compound; symmetry; functional; width of the widest forbidden frequency range between phonon bands [cm⁻¹]
CaMgSe2; R-3m; ML-r²SCAN+rVV10; 0
Ti3Co; Cmmm; ML-r2SCAN; 0
ordered Mg0.75Zn0.25Te; Pmn21, No. 31; ML-r²SCAN+rVV10; 61
Ba3In2P4; C2/c, No. 15; ML-r²SCAN+rVV10; 25
SnC2O4; C2/c; ML-r²SCAN+rVV10; 371
Ge10H8MnN6O4Cr2; P-1, No. 2; ML-r²SCAN+rVV10; 1749
NaEuO2; Pnma, No. 62; ML-r2SCAN; 10
MgPr2ZnO5; I4/mcm, No. 140; ML-r2SCAN; 47
CdSnAsP; R3m, No. 160; ML-r2SCAN; 62
Rb2AgHBr6; I4/mmm; ML-r²SCAN+rVV10; 833
CuAlP2S6; C2, No. 5; ML-r²SCAN+rVV10; 65
MnSnBr4; Cmmm, No. 65; ML-r²SCAN+U; 0
CsGdMo2O8; P2/c; ML-r2SCAN; 197
Sr2LaVN4; Pmn21, No. 31; ML-r2SCAN; 78
Ti3TcC4; Pm-3m, No. 221; ML-r2SCAN; 98
Co2TiS4; Fd-3m, No. 227; ML-r2SCAN; 23